Crystal & Space group & System & Theory & Phonon thermal conductivity κph in grains of size 100 nm [W/mK] \\
\hline
ordered Cd₀.₅Zn₀.₅S & Cm & temp. 300 K & ML-r2SCAN & 4.10 \\
Na₄Mg₂Ga₂Se₇S₂ & P3̄m1 & temp. 300 K & ML-r2SCAN+rVV10 & 1.22 \\
SnAl2S4 & Cccm & at 300 K & ML-r2SCAN & 1.41 \\
Rb2UIBr5 & Cm & at 300 K & ML-r2SCAN+U+rVV10 & 0.330 \\
o-P₂O₅ & - & temp. 300 K & ML-r2SCAN & 2.91 \\
NdY₃S₆ & P2₁/m & temp. 300 K & ML-r2SCAN & 2.40 \\
SrCa₃V₄Ge₈O₂₈ & Cmc2₁ & temp. 300 K & ML-r2SCAN & 2.20 \\
double perovskite La₂NiPtO₆ & - & temp. 300 K & ML-r2SCAN+U & 3.17 \\
Rb₂ZrGe₂O₇ & P3m1 & temp. 300 K & ML-r2SCAN & 1.66 \\
Cs₂CdMnBr₆ & R3̄m & temp. 300 K & ML-r2SCAN+U+rVV10 & 0.420 \\
CrGaTeO6 & C2/c & at 300 K & ML-r2SCAN+U & 8.7 \\
Cs₂Ca₃ZnCdAs₄ & P3m1 & temp. 300 K & ML-r2SCAN+rVV10 & 0.93 \\